Estimates, from a fitted model

For each compound: ML-estimated band gap [eV]; ML-estimated rigidity [gigapascals]
Cu3NbS3.92Se0.08: 2.6 25
As9Pb7Se20: 0.9 21
K0.23Na0.77TaO3: 3.8 110
Sr0.08Ba1.92Ca2B4O10: 5.7 33
BaF6GaNa: 8.5 25
Sn0.5Ge0.5S: 1.4 21
Al2Te2O7: 4.4 37
BeHgTe2: 1.4 23
HfS2.6Se0.4: 1.9 27
CdPtO3: 1.8 60
RbMg2BCl2O3: 7.2 16
CaCuOSe: 1.2 23
LiYSe2 (R-3m): 2.9 26
Cs2FeGa2Se3 (C2, #5): 1.5 12
Cd0.9Cu0.1Se: 1.6 16
Ba3In1.94Y0.06V4O16: 2.8 32
Ce0.9Bi0.1O (Fm-3m): 0.9 55
SrBi2Se4: 0.60 21
SrCdGeO4: 3.9 36
Co0.15Zn0.85GeN2: 2.8 90
Sb8Se3Tl2: 0.62 16
Zr0.9Ca0.1O2: 5.5 80
indium sulfide iodide (InSI): 2.6 11
Li0.05Cu0.95GaTe2: 1.3 24